Estimated by a model fitted to DFT

Task: estimate the ML-estimated HSE06 result for Ag on Hf's site next to Sr on Hf's site in monoclinic HfO2 (P21/c) (remark: shallow levels aren't counted).
Answer: transition level for -4/-5 relative to the VBM 2.7 eV

Q: What does ML-predicted HSE06 give for the C_i defect as a nearest neighbour of substitutional F on the C site in 4H-SiC (remark: shallow levels aren't counted)?
A: The energy of the +2/+1 transition below the conduction band bottom is 3.01 eV.